Properties predicted by machine learning for materials that may not exist (not simulated directly):

ML-r²SCAN run on NSSc3 [Pm-3m, #221], (210) facet finished: work function = 3.00 eV
ML-r2SCAN+rVV10 with HSE06 band edges run on SrIn2P2 [P63/mmc], Ge on P's site (remark: further charges may be stable) finished: transition level above valence band (0/-1) = 0.01 eV
ML-r2SCAN+rVV10 run on Fm-3m BaSe(100) on Pnma SrHfO3(010), fit 3 (remark: this method failed a lab check) finished: work of separation = 1.16 J/m²
ML-r2SCAN+rVV10 run on Cu3Au(111) on top of cubic perovskite-structured SrVO3(110) (remark: this method failed a lab check) finished: work of separation = 0.93 J/m²
ML-r²SCAN run on amorphous zirconium-tantalum-silicon-phosphorus (58 at.% Zr, 23 at.% Ta, 14 at.% Si and 5 at.% P) (remark: a learned potential made the glass) finished: formation energy = -0.29 eV/atom
ML-r2SCAN on a learned potential's paths run on Ca3OSi [Pm-3m, #221], Ca interstitial migration, ion charge: 2, path: the easiest finished: migration barrier = 0.25 eV
ML-r2SCAN+rVV10 run on rhombohedral PdCoO2(01-12)/monoclinic ZrO2(11-1) interface, coincidence cell 2 (remark: this method failed a lab check) finished: work of separation = 1.47 J/m²
ML-r²SCAN run on LaZn5 in contact with GaSb(100) finished: interface energy = 0.14 J/m²
ML-r2SCAN+U run on Mo2O6Sn [P2_1/c, #14] finished: electron effective mass = 2.09 m_e
ML-r²SCAN run on AsNSc3 [Cmcm, #63] finished: formation energy = -1.51 eV/atom
ML-r2SCAN+rVV10 with HSE06 band edges run on rhombohedral PdCoO2(01-15)/cubic NaCl(100) (remark: this method failed a lab check) finished: electron barrier = 2.47 eV
an ML model of a learned potential run on melt-quenched amorphous Al19.5Si13.1Sc7.2O48.2N12 finished: density = 2.96 g/cm³